Estimates for ideal, clean interfaces

a tetragonal MoO₂(101)/orthorhombic TlAgTe(101) junction was studied in ML-r2SCAN+rVV10 (remark: this method failed a lab check: work of separation), where its work of separation per unit area equals 1 J/m². Within ML-r2SCAN+rVV10, a B2 TiTc(100)/trigonal SrMg₂N₂(0001) junction (remark: this method failed a lab check: work of separation) is found to have a work of separation per unit area of 2.2 J/m².